# Values estimated by a neural network for materials that may not exist

ML-r²SCAN gives AsSnSbO6 (Ima2, orthorhombic) a predicted band gap E_g of 1.94 eV.

ML-r²SCAN predicts that sodium orthostannate (Na4SnO4) (P-1, triclinic) has a predicted band gap E_g of 2.73 eV.

ML-r2SCAN+rVV10 gives Cs2CaGeTe2O2 (P-1, triclinic) a predicted band gap E_g of 2.27 eV.

ML-r²SCAN predicts that Tb3ThN4 (Cmmm) (remark: 4f levels left out) has a predicted band gap E_g of 0.00 eV.